# Values estimated by a neural network for possibly hypothetical materials (not simulated directly)

When MnSiP$_2$(112) surface (P$\bar{4}$m2, tetragonal) is calculated with ML-DFT (r2SCAN), the E$_{vac}$ − E$_{VBM}$ is 5.26 eV.

When cubic perovskite RbCaF$_3$(100) on a tetragonal AgGaSe$_2$(103) substrate is calculated with ML-r2SCAN+rVV10 (remark: this method failed a lab check), the work of separation W$_{sep}$ is 0.46 J/m^2.

We ran ML-r2SCAN with HSE06's shift on glassy niobium-gallium-germanium-selenium (32 at.% Nb, 25 at.% Ga, 34 at.% Ge and 9 at.% Se) (remark: a learned potential made the glass; this method failed a lab check) and found that its estimated E$_g$ (Tauc) is 2.06 eV.

When the interface of β-(Al$_{0.75}$Ga$_{0.25}$)$_2$O$_3$ with β-(Al$_{0.375}$Ga$_{0.625}$)$_2$O$_3$, pseudomorphic on β-Al$_{1.25}$In$_{0.25}$Ga$_{0.5}$O$_3$($\bar{2}$01) is calculated with an ML model of a dielectric-dependent hybrid+SOC (remark: this method failed a lab check), the conduction-band offset (second layer minus the first layer) is -0.64 eV.